Estimated by a model fitted to DFT

film of Pd (111) (Fm-3m) on Li3P (10-10) (P63/mmc) by ML-predicted r²SCAN+rVV10 (remark: this method failed a lab check: work of separation) => work of separation 1.92 J/m²
film of HfC (100) (Fm-3m) on MoO2 (001) (P42/mnm) by ML-predicted r²SCAN+rVV10 => work of separation 1.74 J/m²
Pm-3m TmTl(110) on R-3m B6P(01-12) by ML-predicted r²SCAN+rVV10 (remark: this method failed a lab check: work of separation) => work of separation 2.7 J/m²
film of Ta2Ni (211) (I4/mcm) on ScPtSb (110) (F-43m) by ML-predicted r²SCAN+rVV10 (remark: this method failed a lab check: work of separation) => work of separation 3.07 J/m²
film of SrMg (100) (Pm-3m) on HfGe2 (010) (Cmcm) by ML-predicted r²SCAN+rVV10 => work of separation 2.04 J/m²
film of FePt (101) (P4/mmm) on Si3N4 (10-10) (P63/m) by ML-predicted r²SCAN+rVV10 (remark: this method failed a lab check: work of separation) => work of separation 2.11 J/m²
film of Bi (01-12) (R-3m) on NdZn (110) (Pm-3m) by ML-predicted r²SCAN+rVV10 => work of separation 1.68 J/m²
Sr (001) in contact with LaInO3 (100) by ML-predicted r²SCAN+rVV10 (remark: this method failed a lab check: a work of adhesion's change between two substrates) => work of separation 1.84 J/m²